Estimates for ideal, clean interfaces

## P63/mmc NiSb(0001) on C2/c ZrMo2O8(20-1)
estimated r²SCAN+rVV10 results
remark: this method failed a lab check: work of separation
work of separation W_sep: 1.82 J/m2

## film of BiO2 (111) on MgBr2 (0001)
estimated r²SCAN+rVV10 results
work of separation W_sep: 0.25 J/m2